Estimates, from a fitted model

# ML-estimated fundamental gap [electron volts]
O6 V1 Y1 Zn2 | 2.94
Ba0.8Ca0.2O [P63mc, No. 186] | 4.19
WS1.11Se0.89 [P63/mmc] | 1.83
Cs3 P1 S4 | 3.68
Pb0.98Se0.02Br2 | 3.63
Ag2Bi0.4Ta0.6O3 | 2.16
Cs1 Ge1 La1 Se6 W1 | 1.44
V0.9P0.1Zn2BiO6 | 2.54
ordered Sr0.25Ca0.75Ir2N2O2 | 0.58
Sn0.34Al0.66O2 | 5.07
ZnO0.98B0.02 | 3.29
Cr2Bi4H2O13 | 2.16
Zn0.75Cd0.25I | 3.24
Cs4BiF3Se7 | 1.32
Bi6 Na3 O23 P2 Ta3 | 3.57
GaBi2S4Cl | 1.58
Li1 S6 Sn3 | 1.69
Mg1.85Zn0.15CdAs2 | 1.18
Eu2AlFeO6 | 2.29
SrRuO2Br [I4/mcm] | 1.24
Cu6 In3 O23 Sb3 V2 | 2.26
Al1 Ba3 Br1 O4 | 5.00
Dy2 Se3 | 1.82
As3 Na5 Zr1 | 1.18